Estimated by a model fitted to DFT

Calculations on Ge on Si's site next to Pd on C's site in 4H-SiC (P63mc) with ML-DFT-HSE06 yield an E_bind (isolated defects minus complex) for Ge_Si^0 + Pd_C^0 → (Ge_Si–Pd_C)^0 of 0.12 eV.
Calculations on Ga on W's site next to Lu on W's site in 2H-WS2 (P63/mmc) with ML-estimated DFT-HSE06 (remark: shallow levels aren't counted) yield an ε(2-/3-) − Ev of 1.07 eV.
Calculations on the As_P–Cd_Ga pair in zincblende GaP with ML-DFT-HSE06 yield an E_bind (isolated defects minus complex) for As_P^0 + Cd_Ga^- → (As_P–Cd_Ga)^- of -0.03 eV.
With estimated DFT-HSE06, we obtain for the Al_Ti–Ge_Ti pair in rutile O2Ti an E_bind (isolated defects minus complex) for neutral pair from neutral constituents of 0.01 eV.
Calculations on the Ge_Sr–Zn_Sr pair in antiferrodistortive O3SrTi with ML-DFT-HSE06 yield an E_bind (isolated defects minus complex) for neutral pair from neutral constituents of 0.25 eV.
With surrogate DFT-r2SCAN, we obtain for N migration by the vacancy mechanism in In2O3 (Ia-3) (bixbyite, on O's site, paired with a vacancy of O, charge +3) a migration barrier of 1.48 eV.
Calculations on Se on O's site next to Y on Hf's site in monoclinic HfO2 (P21/c) with ML-estimated DFT-HSE06 yield an E_bind (isolated defects minus complex) for Se_O^2+ + Y_Hf^- → (Se_O–Y_Hf)^+ of 0.75 eV.
Calculations on interstitial Hf next to interstitial Na in HfZrO4 (Pc) (an ordered alloy) with estimated DFT-HSE06 yield an E_bind (isolated defects minus complex) for Hf_i^2- + Na_i^+ → (Hf_i–Na_i)^- of 0.72 eV.
With ML-DFT-HSE06, we obtain for the B_Y–Cl_i pair in cubic O3Y2 (Ia-3) (remark: shallow levels aren't counted) an ε(+/0) − Ev of 2.11 eV.
With estimated DFT-HSE06, we obtain for the Mn_Al–C_i pair in wurtzite AlN (P63mc) an E_bind (isolated defects minus complex) for neutral pair from neutral constituents of 1.8 eV.
Calculations on Se on Si's site next to interstitial Fe in diamond cubic Si (Fd-3m) with ML-estimated DFT-HSE06 yield an E_bind (isolated defects minus complex) for Fermi level at the conduction band minimum of 0.57 eV.
Calculations on molybdenum hopping between interstitial positions in InP (F-43m) (zinc-blende, charge state +1) with estimated DFT-r2SCAN yield a migration barrier of 0.99 eV.
With ML-estimated DFT-HSE06, we obtain for the C_Te–Cl_Te pair in zincblende CdTe (F-43m) (remark: shallow levels aren't counted) an ε(+/-) − Ev of 0.29 eV.
Calculations on the Nb_Zr–Co_i pair in m-O2Zr with estimated DFT-HSE06 yield an E_bind (isolated defects minus complex) for Fermi level in the middle of the gap of -0.11 eV.
Calculations on the Hf_La–Hf_La pair in hexagonal La2O3 (P-3m1) with surrogate DFT-HSE06 yield an E_bind (isolated defects minus complex) for Hf_La^- + Hf_La^0 → (Hf_La–Hf_La)^- of 0.45 eV.
With ML-DFT-HSE06, we obtain for the W_Hf–N_i pair in zircon-type HfO4Si (remark: shallow levels aren't counted) an ε(2+/+) − Ev of 1.69 eV.
Calculations on carbon hopping between interstitial positions in GeO2 (P42/mnm) (rutile, charge state 0) with ML-predicted DFT-r2SCAN yield a migration barrier of 1.71 eV.
With ML-DFT-r2SCAN, we obtain for the sulfur–vacancy pair moving on the arsenic sublattice in AlAs (F-43m) (zinc-blende, charge state -1) a migration barrier of 2.65 eV.
Calculations on chromium hopping between interstitial positions in OSn (P4/nmm) (tetragonal, charge state +1) with ML-estimated DFT-r2SCAN yield a migration barrier of 0.74 eV.
With ML-predicted DFT-HSE06, we obtain for the Hf_Ga–Co_i pair in ZB AsGa (remark: shallow levels aren't counted) an Ec − ε(2+/0) of 0.13 eV.
Calculations on Cl on O's site next to La on Al's site in θ-Al2O3 (C2/m) with estimated DFT-HSE06 yield an E_bind (isolated defects minus complex) for Cl_O^+ + La_Al^+ → (Cl_O–La_Al)^2+ of 0.23 eV.
With estimated DFT-HSE06, we obtain for the Ge_Ca–F_i pair in CaF2 (Fm-3m) an E_bind (isolated defects minus complex) for neutral pair from neutral constituents of 3.41 eV.
With ML-DFT-HSE06, we obtain for the N_i–O_i pair in quartz (O2Si) (P3221) (remark: shallow levels aren't counted) an ε(0/-) − Ev of 4.05 eV.
With ML-DFT-HSE06, we obtain for the niobium–vacancy pair moving on the scandium sublattice in O3Sc2 (Ia-3) (bixbyite, charge state -2) a migration barrier of 3.12 eV.
Calculations on the v_O–C_i pair in MgO (Fm-3m) with ML-estimated DFT-HSE06 yield an E_bind (isolated defects minus complex) for v_O^0 + C_i^0 → (v_O–C_i)^0 of 2.47 eV.
With estimated DFT-HSE06, we obtain for the P_O–K_i pair in β-Ga2O3 an E_bind (isolated defects minus complex) for P_O^- + K_i^+ → (P_O–K_i)^0 of 0.55 eV.
Calculations on the Cl_N–Sr_B pair in h-BN (P63/mmc) with ML-DFT-HSE06 (remark: shallow levels aren't counted) yield an ε(2+/+) − Ev of 0.48 eV.
With ML-estimated DFT-HSE06, we obtain for F on S's site next to interstitial C in zinc-blende ZnS (F-43m) an E_bind (isolated defects minus complex) for F_S^+ + C_i^2- → (F_S–C_i)^- of 2.88 eV.
Calculations on Sn on In's site next to interstitial N in InGaZnO4 (P2/m) (an ordered alloy) with estimated DFT-HSE06 yield an E_bind (isolated defects minus complex) for neutral pair from neutral constituents of 1.11 eV.
With surrogate DFT-HSE06, we obtain for C on O's site next to interstitial H in wurtzite ZnO (P63mc) an E_bind (isolated defects minus complex) for C_O^- + H_i^+ → (C_O–H_i)^0 of 1.47 eV.
With surrogate DFT-r2SCAN, we obtain for Ni migration by the interstitial mechanism in Y3Al5O12 (Ia-3d) (garnet, charge +1) a migration barrier of 0.48 eV.
With surrogate DFT-HSE06, we obtain for the complex formed by Cu on the B site and N in an interstitial position in c-boron arsenide (remark: shallow levels aren't counted) an ε(+/0) − Ev of 0.04 eV.